Surrogate-model predictions

[ML-estimated HSE06] β-Si3N4, Zn occupying one Si site paired with Zr on the Si sublattice at nearest-neighbour distance: binding energy (positive if they attract) (Fermi level at the valence band's top) = 0.41 eV
[estimated HSE06] polar orthorhombic HfO2, complex of Ni on the Hf site and a Li_i interstitial: binding energy (positive if they attract) (Fermi level at the conduction band's bottom) = 0.68 eV
[ML-HSE06] germanium, S_Ge-Be_i pair: neutral-state association energy = 1.43 eV
[ML-HSE06] α-SnO (P4/nmm), complex of a Cr_i interstitial and a Mn_i interstitial: charge-conserving binding energy for Cr_i(+1) + Mn_i(+1) → Cr_i–Mn_i(+2) = 0.55 eV